Estimated by a model fitted to DFT

Calculations on an orthorhombic RbO(001)/B1 LiF(100) stack with ML-predicted r²SCAN+rVV10 yield a W_sep of 0.2 J m-2. Calculations on Pm-3m Ni3Ge(111) on R-3c InF3(01-12) with ML-predicted r²SCAN+rVV10 (remark: this method failed a lab check: work of separation) yield a W_sep of 0.7 J m-2. Calculations on the La(001)–LiYF4(101) interface with ML-predicted r²SCAN+rVV10 (remark: this method failed a lab check: a work of adhesion's change between two substrates) yield a W_sep of 0.5 J m-2. Calculations on a cubic MgPd(111)/cubic Mo3Si(111) stack with ML-predicted r²SCAN+rVV10 yield a W_sep of 3.3 J m-2. With ML-predicted r²SCAN+rVV10, we obtain for a hexagonal MoC(10-10)/B1 MgO(100) stack (remark: this method failed a lab check: work of separation) a W_sep of 1.1 J m-2. Calculations on a full-Heusler Co2FeAl(100)/hexagonal Hf5Si3(10-10) stack with ML-predicted r²SCAN+rVV10 yield a W_sep of 4.4 J m-2. Calculations on a cubic Nb3Sn(100)/cubic Laves phase NdMg2(100) stack with ML-predicted r²SCAN+rVV10 yield a W_sep of 2.6 J m-2. Calculations on Fd-3m Pd13Te3(100) on P42/mnm TiO2(100) with ML-predicted r²SCAN+rVV10 (remark: this method failed a lab check: work of separation) yield a W_sep of 0.9 J m-2. With ML-predicted r²SCAN+rVV10, we obtain for a cubic Ir(110)/rhombohedral NaHoS2(10-14) stack (remark: this method failed a lab check: work of separation) a W_sep of 2.1 J m-2. With ML-predicted r²SCAN+rVV10, we obtain for an orthorhombic TiP2S6(110)/scheelite HfGeO4(001) stack a W_sep of 0.3 J m-2. Calculations on Fm-3m ThGe(100) on I4/mmm TiGa3(101) with ML-predicted r²SCAN+rVV10 yield a W_sep of 2 J m-2. With ML-predicted r²SCAN+rVV10, we obtain for an orthorhombic AuSn4(010)/rhombohedral CuGaO2(01-12) stack (remark: this method failed a lab check: work of separation) a W_sep of 0.5 J m-2. Calculations on a cubic YIr2(111)/tetragonal V3B2(110) stack with ML-predicted r²SCAN+rVV10 yield a W_sep of 4.2 J m-2. Calculations on Imma BaAg2(011) on P42/mnm SnO2(101) with ML-predicted r²SCAN+rVV10 (remark: this method failed a lab check: work of separation) yield a W_sep of 1.9 J m-2. With ML-predicted r²SCAN+rVV10, we obtain for a trigonal Hf2N2S(0001)/rhombohedral B6As(0001) stack a W_sep of 2.6 J m-2. Calculations on Pm-3m ScRh3(110) on Fm-3m K2O(111) with ML-predicted r²SCAN+rVV10 (remark: this method failed a lab check: work of separation) yield a W_sep of 1.1 J m-2. Calculations on an orthorhombic RuAs2(001)/4H SiC(0001)B stack with ML-predicted r²SCAN+rVV10 yield a W_sep of 3.4 J m-2. Calculations on a monoclinic AlWO4(20-1)/orthorhombic KAuO2(010) stack with ML-predicted r²SCAN+rVV10 yield a W_sep of 0.4 J m-2. With ML-predicted r²SCAN+rVV10, we obtain for a γ-Ni(111)/tetragonal PrSF(001) stack (remark: this method failed a lab check: work of separation) a W_sep of 1.8 J m-2. With ML-predicted r²SCAN+rVV10, we obtain for a monoclinic MoTe2(001)/cubic LaSe(100) stack a W_sep of 1.1 J m-2. With ML-predicted r²SCAN+rVV10, we obtain for R-3m Ba2NF(01-12) on R-3m Ge4As2Te7(0001) a W_sep of 0.5 J m-2. Calculations on P41212 Ti5Si4(001) on F-43m CdTe(100) with ML-predicted r²SCAN+rVV10 (remark: this method failed a lab check: work of separation) yield a W_sep of 1.6 J m-2. With ML-predicted r²SCAN+rVV10, we obtain for a cubic TaN(100)/A15 Cr3Si(110) stack a W_sep of 4.4 J m-2. With ML-predicted r²SCAN+rVV10, we obtain for P63/mmc NiSb(10-11) on Ibam SiS2(010) (remark: this method failed a lab check: work of separation) a W_sep of 0.7 J m-2.